# Values estimated by a neural network (not simulated directly)

[ML-r2SCAN+rVV10] tetragonal strontium lithium magnesium nitride Sr2LiMgN (space group No. 123): θ_D = 296 K